LiCuMnCl4 [Imma] was studied in ML-r²SCAN+U+rVV10, where its hole mass equals 4.9 m_e.

Within ML-r²SCAN+rVV10, Ag2Co2Se(10-11) surface [R-3m, #166] is found to have a surface energy of 0.98 J/m².

CaRh4P2 [P42/mnm, #136] was studied in ML-r²SCAN, where its bulk modulus equals 191 GPa.

Within ML-r²SCAN, antiperovskite Tb3AlC(310) surface is found to have a work function of 2.89 eV.

Within ML-r²SCAN, LaAlGeO5 [Pbam] (remark: without LO-TO splitting) is found to have a highest zone-center phonon of 832 cm⁻¹.

Dy3Mn4Ga4(100) surface [Immm, #71] was studied in ML-r²SCAN, where its work function equals 3.88 eV.

SrIn2AsP [Pnma, #62] was studied in ML-HSE, where its predicted band gap equals 0.75 eV.

Within ML-r²SCAN, crystalline Rh/Al2O3, interfacial oxygen 2 nm⁻² (remark: a learned potential made the glass; this method failed a lab check) is found to have an effective work function of 5.45 eV.